Estimates, from a fitted model

# ML-estimated lattice constant c [Å]; ML-estimated volume per atom [Å³]; ML-estimated thermal conductivity [W/mK]; ML-estimated temperature of fusion [K]; ML-estimated Debye θ [K]
AlCr2N (aluminum chromium nitride) [P6_3/mmc, hexagonal]: 12.72 11.19 11 1823 610
Ba5Eu8Ni4O21 (barium europium nickel oxide) [I4/m, tetragonal]: 7.23 14.31 3.2 1961 337
CuIF [P4/nmm]: 9.46 20.8 2.3 693 176
Ba0.93Fe0.07S2 (barium iron sulfide) [P-3m1, trigonal]: 8.85 28.1 1.2 1309 219
EuCaMo3S8 [P63mc]: 11.09 19.87 2.4 1537 321
LuCdCuAs2 [P-3m1]: 6.96 20.7 2.2 1386 244
Rb3SbSe4 [R3c, rhombohedral]: 10.50 35.8 0.59 856 125
LaAsOsRh [P4/nmm, tetragonal]: 8.71 19.08 6.0 1811 239
ScCdPd intermetallic [P-62m, hexagonal]: 3.670 18.93 25 1400 262
Zr2Al0.43Bi0.57C [P63/mmc]: 17.05 17.71 19 2347 407
Sr2LaO3FeAs [P4/nmm, tetragonal]: 13.48 17.85 2.2 1905 314
Bi5EuZr3 intermetallic [P6_3/mcm, hexagonal]: 7.52 26.9 3.8 1461 171
Ba3AlRu2O9 [P63/mmc]: 15.98 13.29 1.8 1711 392
Sr5Sn3H (strontium tin hydride) [I4/mcm, tetragonal]: 12.37 32.3 1.0 1319 207
Al0.6In2Au0.4 intermetallic [P-3m1, trigonal]: 8.90 23.0 43 586 172
Ti4.892Zr0.03Ge2.173Al0.906 [P6_3/mcm, hexagonal]: 4.965 16.37 7.5 2001 456
SmTeH [P4/nmm]: 7.26 20.7 2.6 1689 276
TbBr [P63/mmc]: 10.52 28.4 1.9 1398 189
HoTiFe11 intermetallic [I4/mmm, tetragonal]: 5.16 13.33 13 1565 398
Sm3CoInO7 (samarium cobalt indium oxide) [P6_3, hexagonal]: 7.61 13.46 1.8 2043 386
EuNb3Te6 (europium niobium telluride) [P6_322, hexagonal]: 10.96 27.2 1.6 1671 203
LiBa2HTe3 [P4/mbm, tetragonal]: 9.73 31.2 0.9 1119 163
Mn3Al9Si0.25Ge0.75 [P6_3/mmc, hexagonal]: 7.46 14.66 15 1327 522
Pr2Be2SiO7 [P-421m]: 4.793 11.45 3.1 1881 555